{"formula": "Gd-Ni-Ag compound Gd2Ni2Ag", "sg": "Immm", "xc": "ML-r2SCAN meta-GGA", "elastic constant C11 [GPa]": 126}